Estimates, from a fitted model

# ML-estimated heat conductivity [W/mK]; ML-estimated formation enthalpy [eV/at.]; ML-estimated point of fusion [kelvin]; ML-estimated volume per atom [Å³ per atom]
TlAlTe₁.₇O₀.₃ 0.484, -0.70, 1039, 29.1
Ca3 Mg1 Si2 2.33, -0.53, 1496, 25.1
IrAuF7 2.12, -1.3, 539, 14.53
RbMgBi 2.57, -0.56, 1053, 35.2
As2 Be1 Ge1 37.1, -0.21, 1392, 19.59
La3Sb7Ru6Pt6 5.6, -0.65, 1738, 19.59
cubic Hf₀.₉Ti₀.₁CoAs (F4̄3m, #216) 6.3, -0.8, 1890, 15.80
tetragonal Cu1 O1 Sb1 Ti1 (P4/nmm, #129) 5.3, -1.3, 1349, 15.40